Estimated by a model fitted to DFT

Crystal & Space group & System & Method & Remark & Result \\
\hline
monoclinic HfO₂ & P2₁/c & nearest-neighbor Sr(Hf)–As(Hf) pair & surrogate hybrid DFT (HSE06) & - & binding energy (positive if they attract) (As_Hf(+1) + Sr_Hf(0) → As_Hf–Sr_Hf(+1)) 1.02 eV \\
3C-SiC & F4̄3m & nearest-neighbor Lu(Si)–Cr(Si) pair & estimated hybrid DFT (HSE06) & - & binding energy (positive if they attract) (Cr_Si(+1) + Lu_Si(-1) → Cr_Si–Lu_Si(0)) 0.73 eV \\
wurtzite GaN & P63mc & Hf on Ga's site next to interstitial F & estimated hybrid DFT (HSE06) & - & binding energy (positive if they attract) (Hf_Ga(+1) + F_i(0) → Hf_Ga–F_i(+1)) 0.58 eV \\
zinc-blende GaAs & F-43m & Se on As's site next to interstitial F & surrogate hybrid DFT (HSE06) & - & binding energy (positive if they attract) (Fermi level at the conduction band's bottom) 0.46 eV \\
monoclinic ZrO₂ & - & nearest-neighbor Mnᵢ–Ge(Zr) pair & ML-predicted hybrid DFT (HSE06) & - & binding energy (positive if they attract) (Fermi level at mid-gap) 0.82 eV \\
AlN & - & nearest-neighbor Sn(Al)–Hf(Al) pair & ML-hybrid DFT (HSE06) & - & binding energy (positive if they attract) (Fermi level at mid-gap) -0.56 eV \\
beta-Ga₂O₃ & C2/m & nearest-neighbor Clᵢ–Ag(Ga) pair & ML-predicted hybrid DFT (HSE06) & - & binding energy (positive if they attract) (Ag_Ga(0) + Cl_i(+1) → Ag_Ga–Cl_i(+1)) 0.8 eV \\
rhombohedral LaAlO3 & R-3c & Na on Al's site next to W on La's site & ML-predicted hybrid DFT (HSE06) & - & binding energy (positive if they attract) (Na_Al(-1) + W_La(+3) → Na_Al–W_La(+2)) 1.16 eV \\
α-Al₂O₃ & R3̄c & nearest-neighbor Fe(Al)–Fe(Al) pair & ML-hybrid DFT (HSE06) & shallow levels aren't counted & transition level above valence band (+1/0) 1.07 eV \\
diamond-cubic C & - & Br diffusing interstitially, 3+ charge state & ML-DFT (r2SCAN) & - & migration barrier 5.25 eV \\
zinc-blende BN & - & Bi diffusing interstitially, 1+ charge state & ML-hybrid DFT (HSE06) & - & migration barrier 2.83 eV \\
Si & - & nearest-neighbor Nᵢ–Crᵢ pair & ML-predicted hybrid DFT (HSE06) & - & binding energy (positive if they attract) (Cr_i(+1) + N_i(0) → Cr_i–N_i(+1)) 1.46 eV \\
ZrHfO₄ & Pc & nearest-neighbor Ta(Zr)–F(O) pair, alloy in an ordered configuration & ML-hybrid DFT (HSE06) & shallow levels aren't counted & transition level above valence band (0/-2) 5.02 eV \\
α-quartz SiO₂ & P3₂21 & nearest-neighbor Oᵢ–Kᵢ pair & surrogate hybrid DFT (HSE06) & shallow levels aren't counted & transition level above valence band (+2/+1) 0 eV \\
wurtzite ZnO & P63mc & Ag on Zn's site next to interstitial Co & ML-hybrid DFT (HSE06) & - & binding energy (positive if they attract) (between neutral defects) 2.3 eV \\
zinc-blende SiGe & - & nearest-neighbor Cd(Ge)–B(Si) pair, alloy in an ordered configuration & ML-hybrid DFT (HSE06) & shallow levels aren't counted & transition level above valence band (-1/-2) 0.68 eV \\